Ba$_3$Na$_5$Zn$_2$H$_{15}$Pt$_5$ (space group I2$_1$2$_1$2$_1$) by ML-DFT-r2SCAN → hole mass 1.3 m_e
LiLa$_3$Mo$_4$S$_{12}$ (space group Pnma) by ML-r2SCAN+rVV10 → mean electron effective mass 2.6 m_e
Ti$_4$Cu$_3$In (space group Pmmm) by ML-DFT-PBEsol → shear modulus 48 GPa
ZrSiS/1L TiS$_3$ by ML-r2SCAN+rVV10 → unrelaxed work of separation 0.3 J/m²
a-Si$_{0.69}$Y$_{0.28}$Ta$_{0.03}$O$_{1.18}$N$_{0.46}$ by ML-DFT-HSE06 (remark: a learned potential made the glass) → estimated gap with tail states 4.4 eV
SrSc3SbH2Se8 (space group Pm) by ML-r2SCAN+rVV10 → mean electron effective mass 1.0 m_e
(100) Mg$_2$ZrTaN$_4$ surface (space group P2/m) by ML-DFT-PBEsol → work function 2.5 eV
AgBi$_4$Te$_2$ (space group R3m) by ML-r2SCAN+rVV10 → bulk modulus 37 GPa
interface between a-B$_{0.7}$Hf$_{0.3}$ON$_{0.43}$ and Ga$_2$AsP by ML-r2SCAN with hybrid band edges (remark: a learned potential made the glass; this method failed a lab check) → electron barrier 2.4 eV
BN (space group F-43m), N on B's site by ML-DFT-HSE06 (remark: further charges may be stable) → transition level above valence band (0/-1) 4.8 eV
a-Sb$_9$Se$_{91}$ (at.%) by ML-DFT-r2SCAN (remark: a learned potential made the glass) → static dielectric constant 11
crystalline W$_3$Mo/a-ZrO$_2$, with 2 O/nm² at the interface by ML-DFT-r2SCAN (remark: a learned potential made the glass; this method failed a lab check) → effective work function 4.0 eV